## GaN with a La0.9Ca0.1O1.45 overlayer
ML-r²SCAN with hybrid band edges results
remark: a learned potential made the glass; this method failed a lab check
conduction band offset (barrier for electrons): 1.65 eV

## MnCoZn2 in #71, (011) surface plane
ML-r2SCAN results
WF: 4.08 eV

## monolayer Sb2Te3 on Ca2N
ML-r²SCAN+rVV10 with HSE06 band edges results
remark: this method failed a lab check
n-type Schottky barrier height: -0.28 eV

## amorphous Si85Na15 oxide
ML-r²SCAN+rVV10 results
remark: a learned potential made the glass
density: 2.27 g/cm3